## a-Pb0.41Bi0.36Si0.23Ox
ML-r²SCAN+rVV10 results
remark: a learned potential made the glass
density: 7.35 g/cm³